Compound  Symmetry  Case  Method  Remark  Result
S53Ge28Sb19 glass  -  -  ML-r²SCAN+rVV10  a learned potential made the glass  Young's modulus 25.3 GPa
SiO2-SrO-TiO2 glass (molar ratio 74:21:5)  -  -  ML-DFT-r2SCAN  a learned potential made the glass  formation energy -3.02 eV/atom
Ca5Si2N6  C2/c  Ca self-interstitial  ML-r²SCAN with HSE06 band edges  further charges may be stable  transition level above valence band (+1/0) 3.22 eV
MgSnScAlS5(0001) slab  P3m1  -  ML-r²SCAN+rVV10  -  surface energy 0.16 J/m2
Mn10H14F3NO3S  P21  -  ML-r²SCAN+rVV10  -  estimated band gap 1.47 eV
Ca3Au on In2AsP(001)  -  -  ML-DFT-r2SCAN  -  interface energy -1.78 J/m²
FeNi2B3(3 1 0) slab  Cmcm  -  ML-DFT-r2SCAN  -  surface energy 2.04 J/m2
ZnFeGaO4  R3m  neutral O vacancy, in the oxygen-rich limit  ML-DFT-r2SCAN  -  formation energy 4.28 eV
magnesium dihydride  Pbca  H vacancy  ML-DD-RSH-CAM  further charges may be stable  transition level above valence band (0/-1) 4.17 eV
copper(II) gallate  Imma  -  ML-r²SCAN+U  -  formation energy -1.76 eV/atom
Sc4Ga2O9  P2_1/c  -  ML-DFT-HSE06  -  electronic permittivity 3.68
Li4Co3Ge2MoSeO14  P-1  interstitial Co (Co_i) diffusion, ion charge: 2, path: the easiest  ML-r²SCAN+U on a learned potential's paths  -  migration barrier 0.93 eV